Predictions of a model fitted to DFT for known or invented materials (not first-principles results).

According to ML-HSE, Nb2Te5 (C2/m) has a predicted band gap of 0.0 eV.